# Output of a DFT surrogate for possibly hypothetical materials

Compound; Space group; Case; Method; Remark; Result
MoRh₃–AlGaSb₂(001) interface; -; -; ML-r²SCAN with HSE06 band edges; this method failed a lab check; n-SBH 0.6 eV
NiTa₂(001) slab; I4/mmm; -; ML-DFT (r2SCAN); -; γ_surf 2.6 J/m2
Na₄CaCr₃O₁₂; Ia-3; -; ML-DFT (r2SCAN); without LO-TO splitting; maximum zone-center phonon frequency (no LO-TO splitting) 985 cm^-1
P312 SrGeTeO₆(11-22) on top of P-3m1 SrMg₂As₂(0001); -; -; ML-r²SCAN+rVV10 with HSE06 band edges; -; hole barrier from SrGeTeO₆ into SrMg₂As₂ -3.7 eV
Au₂TeSe; P4mm; -; ML-r²SCAN+rVV10; -; bulk modulus 35 GPa
DyMo₂SbO₉; Pc; -; ML-hybrid DFT (HSE06); 4f levels left out; estimated band gap E_g 4.0 eV
Sc₅Ni₂Pd; I4/mcm; -; ML-DFT (r2SCAN); -; unscreened plasma frequency 2.1 eV
TaV₂Si₆; C222; -; ML-revTPSS; -; estimated band gap E_g 0.0 eV
MoLu on an a-HfO₂ substrate; -; -; ML-DFT (r2SCAN); a learned potential made the glass; work of adhesion W_ad for rigid separation 3.6 J/m2
amorphous Si84Y16 oxynitride with 18% N; -; -; an ML model of a learned potential; -; mass density (ρ) 2.9 g/cc
1L-antimonene/Ru(10-10) interface; -; -; ML-r²SCAN+rVV10 with HSE06 band edges; this method failed a lab check; n-SBH 1.0 eV
Hf₂PdN₃(01-13) slab; P-3m1; -; ML-DFT (r2SCAN); -; work function Φ 4.0 eV
Sr2CoNbO6; Fm-3m; (110) surface, from the bulk band edges; ML-hybrid DFT (HSE06); -; ionisation energy 7.6 eV
1L-ZrSe₃/Mo(111) interface; -; -; ML-r²SCAN+rVV10; -; work of adhesion W_adh for rigid separation 3.8 J/m2
Fm-3m Cu(110)/C222₁ Y₃TaO₇(010); -; -; ML-r²SCAN+rVV10; this method failed a lab check; work of separation 1.1 J/m2
amorphous Ge₀.₅₇Se₀.₂₈Si₀.₁₅; -; -; ML-r²SCAN with HSE06's shift; "a learned potential made the glass; this method failed a lab check"; estimated band gap energy by the Tauc method 0.7 eV
NiBa3O4; Cm; -; ML-B3LYP; -; static k value 23
MgScGa₁₆Pd₂Rh₂; P-6m2; -; ML-DFT (r2SCAN); -; unscreened plasma frequency 4.2 eV
Hg₃OS₂; Imm2; -; ML-hybrid DFT (HSE06); -; estimated band gap E_g 0.0 eV
crystalline MoTaN₂ on an a-Al₂O₃ substrate; -; -; ML-DFT (r2SCAN); a learned potential made the glass; work of adhesion W_ad for rigid separation 1.2 J/m2
CaV₃O(PO₄)₃; P2₁; -; ML-r²SCAN+U and HSE06; -; electronic part of the relative permittivity (ε_el) 3.3
In₀.₁₂₅Al₀.₆₈₇₅Ga₀.₁₈₇₅P₀.₆₂₅Sb₀.₃₇₅/AlP heterojunction (substrate: In₀.₁₂₅Al₀.₈₇₅As(001)); -; -; ML-HSE06 + spin-orbit coupling; this method failed a lab check; hole barrier from In₀.₁₂₅Al₀.₆₈₇₅Ga₀.₁₈₇₅P₀.₆₂₅Sb₀.₃₇₅ into AlP 0.8 eV
Hf2Au2Cu2InAl; P-4m2; (201) surface; ML-DFT (r2SCAN); -; γ_surf 1.6 J/m2
ZrWO₄; P2/c; -; ML-r²SCAN+U+rVV10; -; bulk modulus 217 GPa
C₅H₆BrClN₄; C2/c; -; ML-r²SCAN+rVV10; -; conduction-band effective mass 5 m₀
Ba2MnNi3F12; C2/m; -; ML-r²SCAN+U; -; conduction-band effective mass 9 m₀
Ba₂LaGaGe₂O₉; Amm2; -; ML-hybrid DFT (HSE06); -; estimated band gap E_g 4.7 eV
Zn₄Ir₃Pd₃(10-12) slab; P-3m1; -; ML-RPBE; -; DFT-RPBE adsorption energy E_ads of H -0.5 eV
Mo₃P–AlGaSb₂(001) interface; -; -; ML-DFT (r2SCAN); -; interface energy per unit area 1.1 J/m2
amorphous Si₀.₆₃Mg₀.₃₇O₁.₆₃; -; -; ML-r²SCAN with HSE06's shift; "a learned potential made the glass; this method failed a lab check"; estimated band gap energy by the Tauc method 6.1 eV
amorphous Sn61Hf21Al10Zn8 oxide; -; -; ML-DFT (r2SCAN); a learned potential made the glass; dielectric constant κ (static) 15
Mg₄UTe₃O₁₆; I-4m2; -; ML-DFT (r2SCAN); -; conduction-band effective mass 9 m₀